Estimates from a network trained on simulations for real and hypothetical materials.

WZn gate electrode on HfO2, interfacial oxygen 7 nm⁻²
functional: ML-r2SCAN
remark: a learned potential made the glass; this method failed a lab check
effective work function: 4.5 eV